In place of calculations or measurements, all entries below give a machine-learned model's estimate of what the named method would yield. Some random noise has been added.

Evaluating the bulk-to-interface segregation energy for the Pd_i defect at the boundary between Si(001) and a film of NbCo₂Ga (remark: an idealized interface) with surrogate DFT (r2SCAN) gives -1.37 eV.
Going by surrogate hybrid DFT (HSE06), the capture energy (drop in energy on adding one neutral interstitial to the neutral cluster) for the defect in diamond-cubic Ge (Fd-3m) made by adding an interstitial Ta atom to a vacancy with one As on neighbouring lattice sites should be about 3.0 eV.
Within surrogate hybrid DFT (HSE06), the binding energy (positive if they attract) (between neutral defects) for a pair made of a vacant Al site and a Ru-for-Al substitution (Va_Al–Ru_Al) in corundum (aluminium oxide) comes to 2.1 eV.
Here the binding energy Eb for neutral pair from neutral constituents (positive if bound) for interstitial N next to interstitial vanadium in zinc-blende SiGe (F-43m, an ordered alloy) is given by surrogate hybrid DFT (HSE06) as about 2.45 eV.
If you need the binding energy of the complex for neutral pair from neutral constituents (positive = bound) for C on Ge's site next to interstitial vanadium in diamond-cubic Ge (Fd-3m), surrogate hybrid DFT (HSE06) gives about 1.58 eV.
Evaluating the binding energy (neutral pair from neutral constituents, energy released on pairing) for interstitial Ni next to interstitial Sc in diamond cubic Si (Fd-3m) with surrogate hybrid DFT (HSE06) gives 1.1 eV.
What does surrogate hybrid DFT (HSE06) give for the binding energy (positive if they attract) (between neutral defects) of the oxygen-copper pair (OP–CuGa) in gallium phosphide (GaP)? 2.2 eV.
Using surrogate hybrid DFT (HSE06), we find that the pair binding strength (energy by which the neutral pair lies below its separate neutral constituents) for 1L WSe₂ with substitutional F on the Se site sitting right next to an adsorbed O atom is 2.1 eV.
When an extra Ru atom between lattice sites at the Al/Si(001) interface (remark: an idealized interface) is treated with surrogate DFT (r2SCAN), the segregation energy (minimum dopant energy over interface sites minus its energy within the semiconductor) is -2.62 eV.
In surrogate DFT (r2SCAN), the segregation energy (dopant energy at the best interface site minus that inside the semiconductor) associated with an interstitial F atom at the junction of SrSi (relaxed from COD 1538529) and Si(110) (remark: an idealized interface) is -2.91 eV.
Estimated relaxed adhesion energy (work per area to split the interface, minimized over which surface keeps the impurity) for Cr(110) in contact with KCl(110) across an interface containing 2.7e14 atoms/cm² of C (remark: this method failed a lab check: a work of adhesion's change between two substrates) (surrogate r2SCAN+rVV10): 0.5 J/m^2.
For a defect pair of an interstitial Na atom and a substitutional Ti impurity in diamond cubic Si (Fd-3m), the surrogate hybrid DFT (HSE06) complex binding energy (positive means attraction) for neutral defects is about 0.82 eV.
The pair binding energy for neutral pair from neutral constituents (> 0 is attractive) for Se on O's site next to Te on O's site in wurtzite ZnO (P63mc), according to surrogate hybrid DFT (HSE06), is -0.7 eV.
Modelling Sb(0001) bonded to KMgF₃(110) with Mn at a dose of 9.8e14 cm^-2 in between (remark: this method failed a lab check: a work of adhesion's change between two substrates) with surrogate r2SCAN+rVV10, one finds that the film-substrate work of separation (including relaxation, with the impurity remaining on the surface where it is more stable) is 0.4 J/m^2.
Turning to a vacancy decorated with three C on adjacent substitutional sites in elemental silicon-I (remark: all defects neutral), the surrogate hybrid DFT (HSE06) total binding energy amounts to about 1.3 eV.
The value we adopt for the surrogate hybrid DFT (HSE06) incremental binding energy (separate cluster and interstitial minus the combined complex, all neutral) of the defect in diamond-cubic Ge (Fd-3m) made by adding interstitial Ta to a single InV defect is 2.80 eV.
